Predictions of a model fitted to DFT for real and hypothetical materials.

With ML-r²SCAN, we obtain for Sc2ZrNiGa10 in Pmn21 a ΔE_f of -0.49 eV per atom.
Calculations on PdCo3S6 in P-1 with ML-r²SCAN yield a ΔE_f of -0.41 eV per atom.
With ML-r2SCAN with HSE06's shift, we obtain for a-Al0.49Zr0.44Hf0.07O1.75 (remark: a learned potential made the glass; this method failed a lab check) an estimated band gap energy by the Tauc method of 5.39 eV.
Calculations on Nd3Ga2Si3Ge in P21/c with ML-r²SCAN yield a plasma energy ħω_p of 3.35 eV.